This document contains no calculations or measurements, only machine-learned estimates of what each named method would give. Some random noise has been added.

For the Pb(111)/B-ended TaB2(0001) boundary decorated with B at 0.71 monolayer coverage (remark: not checked against measurements), the surrogate DFT-r2SCAN relaxed work of adhesion is 0.6 J m-2.
Note that the surrogate r²SCAN+rVV10 separation energy per unit area (after relaxation, impurity kept on the side that minimizes the energy) for the Pb(001)/RhSi(110) interface after the addition of an amount of H equivalent to 0.94 ML (remark: this method has passed no lab check, and failed one on pairs that react) is 0.7 J m-2.
Surrogate DFT-HSE06 E_bind (positive if bound) for neutral pair from neutral constituents for the Be-Br pair (Be(Si)–Br(Si)) in diamond cubic Si: about 2.9 eV.
Surrogate DFT-HSE06 puts the binding energy (positive if they attract) (between neutral defects) for La on Sn's site next to interstitial Co in rutile SnO2 (P42/mnm) at 3.0 eV.
For the impurity-modified work of separation for Ta2C(01-11) covered first with 7.7 C atoms per square nanometre and then with Ce(001) (remark: this method has passed no lab check, and failed one on pairs that react), the surrogate r²SCAN+rVV10 value is about 3.7 J m-2.
The value we adopt for the surrogate DFT-HSE06 binding energy (positive means attraction) for neutral defects of a complex of a W interstitial and a W interstitial in zincblende Si<sub>0.5</sub>Ge<sub>0.5</sub> (F-43m, No. 216, an ordered alloy) is 1.0 eV.
Surrogate DFT-HSE06 | the Na_i-Mo_i complex in cubic scandium sesquioxide (Ia-3) | binding energy of the complex (neutral defects, energy cost of separating the pair) | 0.3 eV
In this work, the binding energy Eb (positive if bound) for neutral pair from neutral constituents for a selenium–phosphorus defect pair (Se_{O}–P_{Al}) in corundum (Al₂O₃) at the surrogate DFT-HSE06 level is about 0.6 eV.
For a system consisting of a film of Pd(111) on BeAl2O4(100) with 9.7e14 atoms/cm² of S at the interface (remark: not checked against measurements), the surrogate DFT-r2SCAN relaxed separation work (lower of the values for leaving the impurity on the film or on the substrate) is 0.5 J m-2.
As for the AgMg(110)/Si-ended Ti3SiC2(0001) interface after the addition of N at 13.4 atoms per nm² (remark: this method has passed no lab check, and failed one on pairs that react), the relaxed separation work (lower of the values for leaving the impurity on the film or on the substrate) with surrogate r²SCAN+rVV10 comes out at 1.1 J m-2.
